# A fitted model's guesses for known or invented materials

| Formula | Method | Remark | Ideal work of separation [J/m^2] |
|---|---|---|---|
| monoclinic Li₃TaO₄(001)/orthorhombic In₄Te₃(010) junction | ML-r2SCAN+rVV10 | this method failed a lab check | 0.28 |
| B1 LiF(100)/Cu₃ScSe₄(100) [P-43m] junction | ML-r2SCAN+rVV10 | this method failed a lab check | 0.35 |
| rhombohedral FeBO₃(0001)/cubic SrTiO₃(100) junction | ML-r2SCAN+rVV10 | this method failed a lab check | 1.04 |
| cubic MgS(100)/B32 LiGa(111) junction | ML-r2SCAN+rVV10 | this method failed a lab check | 0.58 |
| orthorhombic HfSi₂(021)/monoclinic In₂Ge₂O₇(110) junction, coincidence cell 2 | ML-r2SCAN+rVV10 | this method failed a lab check | 1.53 |
| Cmcm CaSO4(001) on Cmcm TaB(001), fit 3 | ML-r2SCAN+rVV10 | this method failed a lab check | 1.04 |
| pyrochlore Bi₂Ru₂O₇(111)/trigonal AgScSe₂(10-10) junction | ML-r2SCAN+rVV10 | this method failed a lab check | 1.30 |
| orthorhombic P(010)/cubic AlSb(110) junction | ML-r2SCAN+rVV10 | this method failed a lab check | 0.26 |
| P4/nmm PbClF(001) on P-4m2 HgCdTe2(001) [zincblende (100)] | ML-r2SCAN+rVV10 | this method failed a lab check | 0.24 |
| P-31m Ta2N(11-2-1) on F-43m NbRuSb(110) | ML-r2SCAN+rVV10 | this method failed a lab check | 3.46 |
| P63/mmc Co(10-10) on P63mc MgTe(11-20) | ML-r2SCAN+rVV10 | this method failed a lab check | 1.41 |
| Fd-3m C(111) on Fd-3m Gd2Ti2O7(110), fit 2 | ML-r2SCAN+rVV10 | this method failed a lab check | 1.30 |